## Ge₃La₂Zn in Fmmm, neutral Zn-site vacancy (VZn), Zn-rich
ML-r2SCAN results
formation energy: 0.60 eV

## AsBiO₄ (111̄) surface in P2₁/m
ML-r2SCAN+D4 results
ionization potential: 7.31 eV

## 1L MoS₂/ZrC (100) interface
ML-r2SCAN+rVV10 with HSE06 band edges results
remark: this method failed a lab check
electron barrier: 0.17 eV

## La4AuAsSe2 in P2/m
ML-HSE06 results
estimated band gap: 0.00 eV

## AsIn₇P₆ in Cmc2₁, H interstitial defect (Hᵢ)
an ML model of the study of a defect (r2SCAN+rVV10, against HSE06's band edges) results
remark: further charges may be stable
defect's formation energy in mid-gap, under the growth that favours it: 1.53 eV

## CsGeI₃ (112̄0)/PbI₂ (0001) [4H polytype] interface
ML-r2SCAN+rVV10 results
remark: this method failed a lab check
work of separation: 0.14 J/m²

## BeS in Pmmn
ML-r2SCAN+rVV10 results
mean electron effective mass: 0.45 electron masses

## Bi₈SeSn in R3m
ML-r2SCAN+rVV10 results
formation energy: -0.05 eV per atom

## HgPSe₃ bilayer
ML-r2SCAN+rVV10 results
remark: this method failed a lab check
work of separation: 0.272 J/m²

## Ag2TaSbO6 in R3, (10-17) surface
ML-r2SCAN results
surface energy: 0.88 J/m²

## amorphous Sb26Si28As11Se35
ML-r2SCAN+D3 results
remark: a learned potential made the glass
formation energy: -0.09 eV/atom

## crystalline MoAlN2 on amorphous SiO2
ML-r2SCAN results
remark: a learned potential made the glass
unrelaxed work of separation: 1.42 J/m²

## non-crystalline Si₀.₇₁Mg₀.₂₄Sc₀.₀₅O₁.₇₃₅
ML-r2SCAN+rVV10 results
remark: a learned potential made the glass
density: 2.53 g/cm³

## RhV (001) surface in Pmma
ML-PBEsol results
work function: 4.75 eV

## AsCLu₂ in P6₃/mmc
ML-r2SCAN, from the Fermi surface results
mean plasma frequency: 4.48 eV

## AsCsF₄O in P2₁/c, at 300 kelvin
ML-r2SCAN results
isotopically pure lattice thermal conductivity: 0.59 W/(m K)